Zn3V2O8 (P21/c) was studied in ML-DFT-r2SCAN, where its ε_∞ equals 4.10.
Within an ML model of the study of adsorption in HSE06 (starting from r2SCAN's structures), a (010) slab of Pt6Ca3SrO16 (Pmn21) is found to have a H adsorption energy (HSE06) of -1.78 eV.
A (100) slab of ZnHgAsBr (Pna21) (from the bulk band edges) was studied in ML-DFT-HSE06, where its ionization potential (IP) equals 6.11 eV.
Within ML-r2SCAN+rVV10, TiN(001) in contact with Ti-terminated Ti5Si3(10−11) (remark: this method failed a lab check) is found to have a reversible work per unit area to separate the interface into two free surfaces of 2.15 J m-2.
melt-quenched amorphous GaSiO (atomic ratio Ga:Si:O = 28:14:58) was studied in ML-r2SCAN+D3 (remark: a learned potential made the glass), where its estimated energy gap excluding band tails equals 3.42 eV.
Within ML-r2SCAN+rVV10, In3Ga2Sb3Te3 (P1) is found to have an estimated E_gap of 0.62 eV.
Within ML-DFT-r2SCAN, amorphous SiO2/HfO2 with a mixed-oxide dipole layer (50% Bi, 50% Ge) (remark: a learned potential made the glass; this method failed a lab check; the HfO2 is largely crystalline) is found to have a threshold voltage shift of -0.489 V.
Within ML-DFT-r2SCAN, amorphous SiO2/HfO2 with a mixed-oxide dipole layer (75% V, 25% Mg) (remark: a learned potential made the glass; this method failed a lab check; the HfO2 is largely crystalline) is found to have a threshold voltage shift of -0.198 V.
The (10-11) surface of Hf3ScB5 (P-62m) was studied in ML-DFT-r2SCAN, where its specific surface energy equals 2.95 J m-2.
Within ML-DFT-r2SCAN, Rh27Cu3V4Ti2 (P2/m) is found to have a ΔE_f of -0.33 eV per atom.
Within ML-DFT-r2SCAN, LiCa2Ge2 (C2/m) is found to have an estimated E_gap of 0.00 eV.
Within ML-DFT-r2SCAN, CdB2O4 (cadmium metaborate) (I-42d) is found to have an incompressibility of 197 GPa.